formula & space group & theory & interband part of Im ε(ω) at a photon energy of 1.5 eV \\
\hline
PdRh$_2$Te$_2$ & Ibam, no. 72 & ML-r²SCAN & 30.4 \\
La$_3$Ca$_7$Au$_2$ & R$\bar{3}$m, no. 166 & ML-r²SCAN & 20.0 \\
CaHg & Cmcm, no. 63 & ML-r²SCAN & 14.5 \\
YFe$_2$Pd$_5$ & I4/mmm, no. 139 & ML-r²SCAN & 27.6 \\
Sr$_3$Ge$_2$Pb$_2$ & Immm, no. 71 & ML-r²SCAN & 9.1 \\
PtAuMg$_4$ & P4/mmm, no. 123 & ML-r²SCAN & 21.5 \\
AgIn3Bi & P21/m & ML-r²SCAN+rVV10 & 42.9 \\
Nb$_3$ZnSi$_2$ & P6$_3$/mmc, no. 194 & ML-r²SCAN & 27.0 \\